Values estimated by a neural network for materials that may not exist:

## cubic YbTi₂ intermetallic [Fd-3m]
ML-DFT (r2SCAN) results
real relative permittivity (n² − k²) at 633 nm: -3.9